Output of a DFT surrogate for materials that may not exist (not first-principles results)

With ML-r2SCAN+U, we obtain for CrAs₃O₉ (P4̄2m, #111) (remark: without LO-TO splitting) a maximum zone-center phonon frequency (no LO-TO splitting) of 988 cm-1.
With ML-DFT-r2SCAN, we obtain for Ca3HfSn2B6O18 (R-3) (remark: without LO-TO splitting) a maximum zone-center phonon frequency (no LO-TO splitting) of 1331 cm-1.
With ML-r2SCAN+U, we obtain for MnIn₂SnO₆ (R3, #146) (remark: without LO-TO splitting) a maximum zone-center phonon frequency (no LO-TO splitting) of 622 cm-1.
With ML-DFT-r2SCAN, we obtain for Mg₆SiBiO₂ (Pmmn, #59) (remark: without LO-TO splitting) a maximum zone-center phonon frequency (no LO-TO splitting) of 491 cm-1.
With ML-r2SCANh, we obtain for CaY₂HfO₆ (R3, #146) (remark: without LO-TO splitting) a maximum zone-center phonon frequency (no LO-TO splitting) of 654 cm-1.
Calculations on Ag₂BiYS₄ (P1̄, #2) with ML-r2SCAN+rVV10 (remark: without LO-TO splitting) yield a maximum zone-center phonon frequency (no LO-TO splitting) of 283 cm-1.
Calculations on Y₄Ti₃Nb₂Al₂O₂₀ (P2₁/c, #14) with ML-DFT-r2SCAN (remark: without LO-TO splitting) yield a maximum zone-center phonon frequency (no LO-TO splitting) of 886 cm-1.
Calculations on LiLaO₂ (P2₁/c, #14) with ML-DFT-r2SCAN (remark: without LO-TO splitting) yield a maximum zone-center phonon frequency (no LO-TO splitting) of 594 cm-1.
Calculations on AgIn7Nb8F48 (R-3) with ML-DFT-r2SCAN (remark: without LO-TO splitting) yield a maximum zone-center phonon frequency (no LO-TO splitting) of 699 cm-1.
Calculations on AgTe₂ (Pa3̄, #205) with ML-r2SCAN+rVV10 (remark: without LO-TO splitting) yield a maximum zone-center phonon frequency (no LO-TO splitting) of 160 cm-1.
With ML-DFT-r2SCAN, we obtain for SrMn₄Al (Fd3̄m, #227) (remark: without LO-TO splitting) a maximum zone-center phonon frequency (no LO-TO splitting) of 282 cm-1.
With ML-DFT-r2SCAN, we obtain for Mg₆HfO₈ (Fm3̄m, #225) (remark: without LO-TO splitting) a maximum zone-center phonon frequency (no LO-TO splitting) of 671 cm-1.
With ML-DFT-r2SCAN, we obtain for Hf₄PdAg (P4/mmm, #123) (remark: without LO-TO splitting) a maximum zone-center phonon frequency (no LO-TO splitting) of 197 cm-1.
Calculations on CdGaF₅·2H₂O (Imma, #74) with ML-r2SCAN+U (remark: without LO-TO splitting) yield a maximum zone-center phonon frequency (no LO-TO splitting) of 3667 cm-1.
Calculations on Sr2ScPaO6 (C2/m) with ML-DFT (LDA) (remark: without LO-TO splitting) yield a maximum zone-center phonon frequency (no LO-TO splitting) of 753 cm-1.
Calculations on Sb₂MnNbO₆ (P1, #1) with ML-r2SCAN+U (remark: without LO-TO splitting) yield a maximum zone-center phonon frequency (no LO-TO splitting) of 771 cm-1.
With ML-DFT-r2SCAN, we obtain for ScIr₃Si₇ (R3̄c, #167) (remark: without LO-TO splitting) a maximum zone-center phonon frequency (no LO-TO splitting) of 483 cm-1.
Calculations on DyBi2O4Cl (P4/mmm) with ML-DFT-r2SCAN (remark: without LO-TO splitting) yield a maximum zone-center phonon frequency (no LO-TO splitting) of 545 cm-1.
With ML-r2SCANh, we obtain for K2Nb4O11 (C2/m) (remark: without LO-TO splitting) a maximum zone-center phonon frequency (no LO-TO splitting) of 948 cm-1.
With ML-r2SCAN+U, we obtain for Li₂Fe(O₂)(PO₄) (P2₁/m, #11) (remark: without LO-TO splitting) a maximum zone-center phonon frequency (no LO-TO splitting) of 1170 cm-1.
With ML-r2SCAN+rVV10, we obtain for HfTiRh₂Bi₂ (Pm, #6) (remark: without LO-TO splitting) a maximum zone-center phonon frequency (no LO-TO splitting) of 225 cm-1.
With ML-r2SCANh, we obtain for Ga₂MoO₆ (P321, #150) (remark: without LO-TO splitting) a maximum zone-center phonon frequency (no LO-TO splitting) of 875 cm-1.
Calculations on GeNb₂O₇ (Pnma, #62) with ML-DFT-r2SCAN (remark: without LO-TO splitting) yield a maximum zone-center phonon frequency (no LO-TO splitting) of 968 cm-1.
With ML-r2SCAN+U, we obtain for Ca₃HfO₄ (P2₁/m, #11) (remark: without LO-TO splitting) a maximum zone-center phonon frequency (no LO-TO splitting) of 567 cm-1.